Estimates, from a fitted model

Columns: ML-estimated highest optical mode frequency [cm⁻¹]; ML-estimated enthalpy of formation [eV atom⁻¹]; ML-estimated characteristic Debye temperature [K]; ML-estimated thermal conductivity [W/(m K)]; ML-estimated volume per atom [Å^3]
Cs3BaI6 (Fm-3m) is 110, -1.80, 95, 0.54, 53.0
ClPt3S3Te (R3m) is 400, -0.42, 200, 3.37, 20.6
FePrSe3 is 240, -1.29, 230, 1.08, 22.4
SrZrF6 is 610, -4.09, 300, 2.17, 16.00
Ba2CrNiO6 is 780, -2.35, 370, 2.11, 13.34
Se4Zr5 is 240, -1.34, 290, 7.2, 21.5
Mn0.94Pb0.06Sb2O4 is 700, -1.64, 250, 2.34, 16.19
K2LiN (P6/mmm) is 640, -0.08, 270, 2.71, 24.3
AlLaO6Te is 750, -2.69, 470, 5.4, 12.86
Mn3Se6Si2 (P-31c) is 520, -0.70, 200, 3.10, 22.9
KO6TlV2 is 970, -2.19, 250, 1.33, 16.92
AsFeK (P4/nmm) is 290, -0.40, 240, 5.1, 23.4
CNiO6Pb2 (Fm-3m) is 1300, -1.27, 280, 1.46, 12.38
AsKSr is 160, -0.94, 220, 1.54, 33.7
BrO (P21/c) is 720, -0.08, 140, 2.06, 22.1
Cd2GeWO6 is 830, -1.75, 350, 2.67, 12.45
K4I3.4O0.6Si19 is 610, -0.31, 310, 2.42, 24.9
C6Cs2LiMnO6 is 1900, -1.20, 280, 1.68, 15.59
FNZn2 is 640, -1.15, 370, 6.3, 13.10
CuI4O10 is 890, -0.43, 240, 1.69, 14.93
InTe3 is 180, -0.24, 150, 2.14, 33.3
Ca6Tm23 is 140, -0.02, 160, 14.5, 34.0
Rb2NaFe2HF8 is 960, -2.66, 330, 1.20, 14.17
Pr3V4O24 is 1100, -2.14, 290, 1.95, 15.75
Ga1.86Co0.14O3 (Pna2_1) is 800, -2.16, 550, 4.50, 10.60
FeO4Sm2 is 610, -3.11, 380, 2.61, 13.36
Bi13K9Se24 is 160, -0.68, 180, 0.77, 30.5
SSiTa is 450, -0.88, 410, 12.7, 16.13
O5Sm2SrZn is 640, -3.21, 400, 2.00, 13.87
Cs3F9Ho2 is 470, -3.81, 200, 1.29, 20.1
Ba1.6934Mg0.0706H2.529I is 920, -1.09, 200, 1.53, 24.2
La4Nb3O15Sc is 830, -3.50, 430, 1.66, 13.45